Neural-network predictions for possibly hypothetical materials (not first-principles results):

When P-4m2 HgCdTe2(001) [zincblende (100)] on Fm-3m BaO(100) is calculated with ML-r2SCAN+rVV10 (remark: this method failed a lab check), the work of separation is 0.5 J/m².
We ran ML-r2SCAN+rVV10 on rhombohedral MoS2(0001)/hexagonal AuSn(0001) (remark: this method failed a lab check) and found that its work of separation is 0.6 J/m².
We ran ML-r2SCAN+rVV10 on rock-salt MgO(100)/perovskite CaSnO3(010) (remark: this method failed a lab check) and found that its work of separation is 2.2 J/m².
When fcc Pt(111)/hexagonal CaAgP(10-10) is calculated with ML-r2SCAN+rVV10 (remark: this method failed a lab check), the work of separation is 3.0 J/m².
When P21/c LaTaO4(001) on P21/m HfSe3(001) is calculated with ML-r2SCAN+rVV10 (remark: this method failed a lab check), the work of separation is 0.4 J/m².
We ran ML-r2SCAN+rVV10 on bcc Mo(110)/tetragonal Cu2ZnGeS4(001) (remark: this method failed a lab check) and found that its work of separation is 2.3 J/m².
We ran ML-r2SCAN+rVV10 on B2 TiTc(100)/tetragonal Ag2BaGeS4(001) (remark: this method failed a lab check) and found that its work of separation is 2.8 J/m².
We ran ML-r2SCAN+rVV10 on rock-salt PaAs(100)/tetragonal CdSnAs2(101) (remark: this method failed a lab check) and found that its work of separation is 1.3 J/m².
When P6/mmm ThIr5(0001) on Pm-3m SrZrO3(100) is calculated with ML-r2SCAN+rVV10 (remark: this method failed a lab check), the work of separation is 2.1 J/m².
When hcp Lu(0001)/ferroelectric orthorhombic ZrO2(100), lattice match 4 is calculated with ML-r2SCAN+rVV10 (remark: this method failed a lab check), the work of separation is 2.8 J/m².
When anti-ThCr2Si2-type Gd2BiO2(103)/HgAl2O4(0001) (P6_322) is calculated with ML-r2SCAN+rVV10 (remark: this method failed a lab check), the work of separation is 2.2 J/m².
When L12 ScRh3(100)/orthorhombic In4Te3(010) is calculated with ML-r2SCAN+rVV10 (remark: this method failed a lab check), the work of separation is 2.4 J/m².
We ran ML-r2SCAN+rVV10 on antifluorite Na2O(111)/CaCu5-type ThIr5(10-10) (remark: this method failed a lab check) and found that its work of separation is 1.7 J/m².
When hexagonal InGaO3(10-12)/tetragonal BaO2(001) is calculated with ML-r2SCAN+rVV10 (remark: this method failed a lab check), the work of separation is 0.7 J/m².
When cubic NiMnSb(110)/BaY3(110) (Fm-3m) is calculated with ML-r2SCAN+rVV10 (remark: this method failed a lab check), the work of separation is 2.3 J/m².
When I4/mcm TiSb2(101) on P42/mnm SnO2(110) is calculated with ML-r2SCAN+rVV10 (remark: this method failed a lab check), the work of separation is 1.6 J/m².
We ran ML-r2SCAN+rVV10 on orthorhombic La4O4Se3(100)/tetragonal Bi2O2Te(103) (remark: this method failed a lab check) and found that its work of separation is 0.8 J/m².
We ran ML-r2SCAN+rVV10 on orthorhombic V2B3(010)/cubic SrZrO3(110) (remark: this method failed a lab check) and found that its work of separation is 2.3 J/m².
We ran ML-r2SCAN+rVV10 on β-BeO2H2(001)/β-MoTe2(001) (remark: this method failed a lab check) and found that its work of separation is 0.3 J/m².
We ran ML-r2SCAN+rVV10 on I41md TaP(001) on P4mm BaTiO3(100) (remark: this method failed a lab check) and found that its work of separation is 3.1 J/m².
We ran ML-r2SCAN+rVV10 on CrB-type NiB(010)/tetragonal InGaP2(100) [zincblende (110)] (remark: this method failed a lab check) and found that its work of separation is 1.4 J/m².
When orthorhombic Ba2ZnBi2(110)/cubic Rb2SnCl6(100) is calculated with ML-r2SCAN+rVV10 (remark: this method failed a lab check), the work of separation is 0.4 J/m².
We ran ML-r2SCAN+rVV10 on cubic V3Sn(110)/hexagonal Na3As(0001) (remark: this method failed a lab check) and found that its work of separation is 1.5 J/m².
We ran ML-r2SCAN+rVV10 on P4/mmm SrNb4O6(001) on P63/mmc Ti2GaN(10-10) (remark: this method failed a lab check) and found that its work of separation is 1.2 J/m².